Machine-learning estimates, not calculations

[estimated r2SCAN+rVV10] P4/mmm NbRu(111) on Fm-3m Au(100): interface separation energy = 3.54 J/m²
[estimated r2SCAN+rVV10] Fd3̄m NdMg₂(111)/Fm3̄m Au(100): interface separation energy = 2.97 J/m²
[estimated r2SCAN+rVV10] Fm3̄m PaN(111)/Cmcm CaTi₂O₄(010): interface separation energy = 3.18 J/m²
[estimated r2SCAN+rVV10] Fm3̄m VN(100)/Fd3̄m MgCu₂(111): interface separation energy = 1.93 J/m²
[estimated r2SCAN+rVV10] Pm3̄m Ti₃AlN(110)/P4/mmm MnPd(001): interface separation energy = 4 J/m²
[estimated r2SCAN+rVV10] P6₃/m Nb₃Se₄(101̄0)/P2₁/m NbSe₃(001): interface separation energy = 1.4 J/m²
[estimated r2SCAN+rVV10] Fd3̄m Si(100)/I4/m Ba₂CaWO₆(110): interface separation energy = 1.12 J/m²
[estimated r2SCAN+rVV10] Fm3̄m ThN(111)/Pm3̄n Nb₃Pt(100): interface separation energy = 3.51 J/m²